Compound & Space group & Functional & Elastic stiffness C66 [GPa] \\
\hline
Rh8Ru12Ta5Hf15 & Cmcm & ML-r²SCAN & 83.9 \\